Surrogate-model predictions for known or invented materials

Compound & Symmetry & Method & Static dielectric constant \\
\hline
PbMgP2O7 & P21/c & ML-r²SCAN and HSE06 & 13 \\